Surrogate-model predictions

the Sr(111)/X2 oxyorthosilicate-structured Y2SiO5(001) interface was studied in surrogate r²SCAN+rVV10 (remark: this method failed a lab check: a work of adhesion's change between two substrates), where its work of interfacial separation per unit area equals 1 J/m². the C2/m Nb2Se(100)/F-43m GaAs(110) interface was studied in surrogate r²SCAN+rVV10 (remark: this method failed a lab check: work of separation), where its interface separation energy equals 1.12 J/m². the Cd(0001)/Sr-terminated orthorhombic perovskite-structured SrHfO3(010) interface was studied in surrogate r²SCAN+rVV10 (remark: this method failed a lab check: a work of adhesion's change between two substrates), where its work of interfacial separation per unit area equals 0.7 J/m². the I4/m Ti5Se4(110)/Fm-3m TaC(100) interface was studied in surrogate r²SCAN+rVV10, where its interface separation energy equals 1.12 J/m². Within surrogate r²SCAN+rVV10, the Pm-3n V3Si(111)/P63/mmc WSe2(0001) interface (remark: this method failed a lab check: work of separation) is found to have an interface separation energy of 1.28 J/m². Within surrogate r²SCAN+rVV10, the I4/mmm WSi2(110)/Fm-3m HoS(100) interface is found to have an interface separation energy of 1.93 J/m². Within surrogate r²SCAN+rVV10, the Fd-3m ZrW2(111)/R-3c Al2O3(01-12) interface (remark: this method failed a lab check: work of separation) is found to have an interface separation energy of 2.18 J/m². Within surrogate r²SCAN+rVV10, P4mm PbTiO3(100) on P63/mmc BN(0001) is found to have an interface separation energy of 0.43 J/m². the P4/mmm NbIr(101)/P63/mmc Zr2InN(0001) interface was studied in surrogate r²SCAN+rVV10, where its interface separation energy equals 4.67 J/m². the AgMg(110)/Ti-terminated 211 MAX-structured Ti2AlC(0001) interface was studied in surrogate r²SCAN+rVV10 (remark: this method has passed no lab check, and failed one on pairs that react), where its work of interfacial separation per unit area equals 3.15 J/m². Within surrogate r²SCAN+rVV10, the R-3m B6As(0001)/Fm-3m Be2C(111) interface is found to have an interface separation energy of 1.74 J/m². the P4/mmm TiAlN2(001) [rock salt (100)]/I-42d CuGaTe2(103) interface was studied in surrogate r²SCAN+rVV10 (remark: this method failed a lab check: work of separation), where its interface separation energy equals 1.4 J/m². Within surrogate r²SCAN+rVV10, the Pm-3m VTc(110)/P4/nmm PbBrF(001) interface (remark: this method failed a lab check: work of separation) is found to have an interface separation energy of 0.99 J/m². the Fm-3m TiN(100)/R-3m SrCN2(01-12) interface was studied in surrogate r²SCAN+rVV10 (remark: this method failed a lab check: work of separation), where its interface separation energy equals 0.73 J/m². Within surrogate r²SCAN+rVV10, the Im-3m Mo(111)/Fddd Sc2Se3(001) interface (remark: this method failed a lab check: work of separation) is found to have an interface separation energy of 1.92 J/m². Within surrogate r²SCAN+rVV10, the I4/mmm TiAl3(001)/Pm-3m HoRh(100) interface is found to have an interface separation energy of 4.31 J/m². Within surrogate r²SCAN+rVV10, the Cmc21 BaZnF4(010)/R-3m Bi2Te3(0001) interface is found to have an interface separation energy of 0.2 J/m². the Cmcm HfSi2(001)/P-62m Pd2Si(11-21) interface was studied in surrogate r²SCAN+rVV10, where its interface separation energy equals 2.81 J/m². Pm-3m SmRh(110) on Pn-3m Cu2O(110) was studied in surrogate r²SCAN+rVV10 (remark: this method failed a lab check: work of separation), where its interface separation energy equals 2.82 J/m². the P63/mmc Ho(0001)/Cmcm ScSi(010) interface was studied in surrogate r²SCAN+rVV10, where its interface separation energy equals 2.3 J/m². the P-6m2 LiPd(10-11)/R-3m B6O(0001) interface was studied in surrogate r²SCAN+rVV10 (remark: this method failed a lab check: work of separation), where its interface separation energy equals 3.25 J/m². Within surrogate r²SCAN+rVV10, the Pm-3m Ti3InN(111)/Pnna BiTaO4(010) interface (remark: this method failed a lab check: work of separation) is found to have an interface separation energy of 2.1 J/m². Within surrogate r²SCAN+rVV10, the Pm-3m PdCu3(100)/C2/c BiVO4(010) interface (remark: this method failed a lab check: work of separation) is found to have an interface separation energy of 1.31 J/m². the P-62m TaN(11-20)/Fddd SrN6(001) interface was studied in surrogate r²SCAN+rVV10 (remark: this method failed a lab check: work of separation), where its interface separation energy equals 0.59 J/m².